Ga$_{2}$Rb$_{3}$F$_{9}$ (P6$_{3}$/mmc), temp. 300 K; ML-r²SCAN; phonon thermal conductivity parallel to c 0.92 W m-1 K-1